Estimates, from a fitted model

# ML-estimated bulk modulus [GPa]; ML-estimated thermal conductivity [W/(m K)]; ML-estimated atomic volume [Å^3]
VFeWO7 is 80 2.4 14.2
PbBiO2N is 83 2.0 15.7
TbIrP5 is 136 7.1 17.4
Sm2Ru4O11 is 178 4.5 11.9
Ba3S4 is 39.6 1.0 29
Ba2Be4TiP4O18 is 75 3.2 12.2
Eu0.96Er0.04 is 11.8 1.4 47
Tl3Sn2Pb6Br23 is 17.6 0.29 33
S0.7NO0.3 is 10.9 2.7 15.9
CoSb4 is 86 7.2 24
BaNbTe3 is 37.9 0.9 32
Ta0.05Lu0.95B is 121 23 15.4
Im-3 K(RuSb3)4 is 94 2.3 24
Ir0.8Ru0.2O1.96 is 295 66 10.6
Ba0.95Cs0.05F is 39.3 16 26
Ba(ReO4)2 is 29.5 1.8 16.4
Cu0.85Cr0.15F2 (P4_2/mnm, no. 136) is 69 2.3 12.0
TmNO4 is 90 3.5 11.7
Sc2Sn2O7 is 206 3.3 11.6
ZnCuO2 is 125 6.4 10.8
Nb0.4Mo0.6B2 is 289 61 8.7
La2AlAg9 is 79 17 20
MgCu is 69 200 15.5
Sm2Ge2O7 is 139 2.6 13.2
PbFe3Te4 is 31.9 1.4 25
Li0.75Ag0.25FeO2 is 136 3.9 10.2
Nd2As3H5O10 is 49.9 1.3 12.3
NaCdFe2F7 is 74 1.8 12.8
Sm1.9Bi0.1Sn2O7 (Fd-3m, no. 227) is 196 3.0 13.2
InCe is 52 6.4 30
BaCdYAs3O7 is 56 1.2 16.7
YOs4As12 is 146 3.5 18.0